Surrogate-model predictions

[estimated r2SCAN+rVV10] Sr(111) on Nb2O5(111) (B-type pentoxide structure) (remark: this method failed a lab check: a work of adhesion's change between two substrates): work of separation (WoS) = 1.86 J/m^2
[estimated r2SCAN+rVV10] Cr(111) (Im-3m)/Ra(100) (Im-3m): work of interfacial separation = 1.41 J/m^2
[estimated r2SCAN+rVV10] IrGe4(10-10) (P3121)/Pt(100) (Fm-3m): work of interfacial separation = 3.78 J/m^2
[estimated r2SCAN+rVV10] Ag(100) (Fm-3m)/MgPd(111) (Pm-3m): work of interfacial separation = 2.26 J/m^2
[estimated r2SCAN+rVV10] Nb3B4(101) (Immm)/PdGa(110) (P213): work of interfacial separation = 3.37 J/m^2
[estimated r2SCAN+rVV10] I4/mmm BaO2(001) on Cmcm Gd3NbO7(010): work of interfacial separation = 0.75 J/m^2
[estimated r2SCAN+rVV10] Ru(0001)/Re-terminated rhenium diboride-structured ReB2(0001) interface (remark: this method has passed no lab check, and failed one on pairs that react): work of separation (WoS) = 5.55 J/m^2
[estimated r2SCAN+rVV10] I4/mcm Mo5Si3(110) on Im-3m Na(110): work of interfacial separation = 1.54 J/m^2
[estimated r2SCAN+rVV10] PtF4(100) (Fdd2)/ZnSnF6(01-12) (R-3): work of interfacial separation = 1.02 J/m^2
[estimated r2SCAN+rVV10] I41md NbP(001) on Pnnm PtGe2(010): work of interfacial separation = 3.32 J/m^2
[estimated r2SCAN+rVV10] La(111)/BaO-terminated cubic perovskite-structured BaTiO3(001) interface (remark: this method failed a lab check: a work of adhesion's change between two substrates): work of separation (WoS) = 0.99 J/m^2
[estimated r2SCAN+rVV10] RuTe2(110) (Pa-3)/ZrCoBi(110) (F-43m): work of interfacial separation = 2.23 J/m^2
[estimated r2SCAN+rVV10] Ta2Se3(10-1) (P21/m)/Sn(110) (I41/amd): work of interfacial separation = 0.48 J/m^2
[estimated r2SCAN+rVV10] TaB(010) (Cmcm)/Ca2SnO4(010) (Pbam) (remark: this method failed a lab check: work of separation): work of interfacial separation = 3.71 J/m^2
[estimated r2SCAN+rVV10] Pm(0001) (P63/mmc)/PtTe2(0001) (P-3m1): work of interfacial separation = 2.05 J/m^2
[estimated r2SCAN+rVV10] Ru(0001)/orthorhombic perovskite-structured YAlO3(001) interface (remark: this method failed a lab check: a work of adhesion's change between two substrates): work of separation (WoS) = 1.78 J/m^2